- ScRh3(111)/SrZn2P2(0001) Schottky contact: ML-r²SCAN+rVV10 with HSE06 band edges (remark: this method failed a lab check) Schottky barrier to the conduction band 0.57 eV
- Y2PtN2 (space group I4/mmm), neutral vacancy on the N sublattice, N-rich chemical potentials: ML-r2SCAN E_f 2.05 eV
- Sr2Pt4Au3Sn (space group P-4m2): ML-r2SCAN free-carrier plasma frequency 3.84 eV
- MgTi3N (space group Cmcm), neutral vacancy on the N sublattice, N-rich chemical potentials: ML-r2SCAN E_f 4.79 eV
- Rh4SiP (10-14) surface (space group R-3m): ML-r²SCAN+rVV10 electron work function 4.89 eV
- KZr20HSe8 (space group Pm): ML-r2SCAN modulus of rigidity 37.1 GPa
- K2ZnZrSe4 (011) surface (space group Fddd): ML-r2SCAN surface energy 0.17 J m-2
- K2Mn2(P2O7)F2 (space group Pbcn): ML-r²SCAN+U and HSE06 static dielectric constant 7.4
- MgPNS2 (space group P-3): ML-r²SCAN+rVV10 electron effective mass 1.24 m_e
- Ni20Zn3B6 (space group Fm-3m): ML-r2SCAN electron-phonon resistivity at 300 K 25.3 micro-ohm cm
- In(110)/K2O(111) Schottky contact: ML-r²SCAN+rVV10 with HSE06 band edges (remark: this method failed a lab check) Schottky barrier to the conduction band 1.90 eV
- Sr3Ge2AsPt3Pb2 (space group C2/m), Ge–Pb antisite pair, charge: 0: ML-r2SCAN defect formation energy E_form of a closely spaced antisite pair 0.27 eV
- BaCaPF6 (space group C2/c): ML-r²SCAN+U and HSE06 static dielectric constant 7.9
- Ni2Cu8Au (20-1) surface (space group C2/m): ML-r2SCAN surface energy 1.68 J m-2
- Mn3CrNiIr4 (space group Pmmm): ML-r2SCAN K_0 217 GPa
- lead(II) selenide (space group Fm-3m), Tl-for-Pb substitution: ML-r²SCAN+rVV10 with HSE06 band edges (remark: further charges may be stable) acceptor ionization energy (−/0) 0.00 eV
- AgZn3ScSe5 (space group C2221), Ag–Sc antisite pair, charge: 0: ML-r²SCAN+rVV10 defect formation energy E_form of a closely spaced antisite pair 0.82 eV
- (In2O3)0.479(Ga2O3)0.231(MgO)0.291 glass: ML-r2SCAN (remark: a learned potential made the glass) DC dielectric constant 14.1
- ScPd3Si2 (space group C2/m): ML-r2SCAN predicted energy gap 0.00 eV
- Zr(0001) bonded to LiF(001) (rock salt structure): ML-r²SCAN+rVV10 with HSE06 band edges Schottky barrier to the conduction band 4.80 eV
- Er3Sb5O12 (space group F222): ML-HSE06 electronic contribution to the dielectric constant 4.44
- Mg9Nb4Al2In2Ni4 (space group Amm2): ML-r2SCAN ΔH_f -0.15 eV per atom
- RbCu2CCl7 (space group P2/m): ML-r²SCAN+rVV10 electron effective mass 3.2 m_e
- (Na2O)0.68(Y2O3)0.32 glass: ML-r²SCAN+rVV10 (remark: a learned potential made the glass) formation energy -2.52 eV per atom
- HfRh2Sn2 (space group I4/mmm), neutral vacancy on the Rh sublattice, Rh-rich chemical potentials: ML-r2SCAN E_f 0.91 eV
- CaRh2Si2 (space group I4/mmm), Si–Rh antisite pair, charge: 0: ML-r2SCAN defect formation energy E_form of a closely spaced antisite pair 3.55 eV
- junction between KTa0.5Nb0.5O3 and SrSnO3 (substrate: Ba0.5Pb0.5TiO3(001)): an ML model of a dielectric-dependent hybrid + SOC (remark: this method failed a lab check) conduction band discontinuity ΔE_c (positive if higher in SrSnO3) 0.68 eV
- Co3Ge2 (01-12) surface (space group R-3m): ML-r2SCAN electron work function 4.67 eV
- Tl(0001) bonded to SnO2(100) (rutile structure): ML-r²SCAN+rVV10 with HSE06 band edges Schottky barrier to the conduction band -0.70 eV
- Ag2CuO4 (space group I41/a), at 300 K: ML-r²SCAN+U lattice contribution to thermal conductivity in the isotopically pure limit 20.4 W m-1 K-1
- YSi(111)/NaCl(100) Schottky contact: ML-r²SCAN+rVV10 with HSE06 band edges (remark: this method failed a lab check) Schottky barrier to the conduction band 1.83 eV
- junction between InGaAs (In fraction 0.625) and In0.375Al0.625As0.75P0.25 (substrate: In0.9375Ga0.0625P(110)): ML-HSE06 + SOC (remark: this method failed a lab check) conduction band discontinuity ΔE_c (positive if higher in In0.375Al0.625As0.75P0.25) 0.75 eV